Surrogate-model predictions

At the estimated r²SCAN+rVV10 level, Pm-3m TbHg(111) on Fm-3m Rh(111) shows a work of separation of 3.77 J/m².
At the estimated r²SCAN+rVV10 level, the interface between Ag(111) and TiO2-terminated SrTiO3(001) (remark: this method failed a lab check: a work of adhesion's change between two substrates) shows a work of separation of 0.86 J/m².
At the estimated r²SCAN+rVV10 level, Cmcm TiSi2(010) on I41md TaP(001) shows a work of separation of 4.52 J/m².
According to estimated r²SCAN+rVV10, the Ta3Al2C(110) [P4132]/Zn(10-10) [P63/mmc] interface has a work of separation of 3.01 J/m².